Crystal  Symmetry  Case  Theory  Remark  Result
Ta₆Al₅Ge₂Si₅  Pmma, #51  (301) surface plane  ML-r2SCAN meta-GGA  -  electron work function 4.40 eV
BaTiO₃/KNb₀.₅Ta₀.₅O₃ heterostructure, pseudomorphic on PbTiO₃(001)  -  -  an ML model of a dielectric-dependent hybrid + SOC  this method failed a lab check  valence band discontinuity ΔE_v (positive if higher in BaTiO₃) 0.38 eV
MgAl2N2  P63/mmc  -  ML-r2SCAN meta-GGA  -  total (electronic + ionic) dielectric constant 14.4
C₁₄H₁₆ClPO₄  P1̄, #2  -  ML-r²SCAN+rVV10  -  electron band mass 8.8 m_e
Zn(0001) on S-ended Ti2SC(0001) (211 MAX structure)  -  -  ML-r²SCAN+rVV10  this method failed a lab check  work of separation (WoS) 1.09 J m⁻²
amorphous Si38Hf37Ti25 oxide  -  -  ML-r²SCAN+rVV10  a learned potential made the glass  Young's modulus 96 GPa
HfTiCo₂Sb₂  Pm, #6  (021) surface plane, from the bulk band edges  ML-r2SCAN meta-GGA  -  IP 4.43 eV
CaLaThB₃N₆  P1̄, #2  -  an ML model of an optimally tuned hybrid with spin-orbit coupling  -  predicted band gap 3.75 eV
Ho₄Al₂₁Ge₅Pd₅  R3m, #160  -  ML-r2SCAN meta-GGA  -  E_form -0.53 eV per atom
C2/c Lu2SiO5(10-1) on P31c Si3N4(10-10)  -  -  ML-r²SCAN+rVV10 with HSE06 band edges  -  valence band discontinuity ΔE_v (positive if higher in Lu₂SiO₅) -1.82 eV
melt-quenched amorphous W₀.₅₈Pt₀.₂₂Ni₀.₀₄Si₀.₁₆  -  -  ML-r2SCAN meta-GGA  a learned potential made the glass  E_form 0.07 eV per atom
Rh(Ca) alloy at 750 K  -  -  ML-r2SCAN meta-GGA  -  grain boundary segregation free energy -1.19 eV
ML ZrS₃ on a Pb(111) electrode  -  -  ML-r²SCAN+rVV10 with HSE06 band edges  this method failed a lab check  n-type Schottky barrier 0.06 eV
Na₁₅Sc₅Br₁₂Cl₁₈  P2₁, #4  -  ML-r²SCAN+rVV10  -  effective mass of holes 9.1 m_e
BaBi₃O₄TeI  C2/c, #15  -  ML-r2SCAN meta-GGA  without LO-TO splitting  highest optical phonon frequency at Γ 540 cm⁻¹
Mo₄Ga₃Pt  R3̄m, #166  -  ML-r2SCAN meta-GGA  -  unscreened plasma frequency 3.90 eV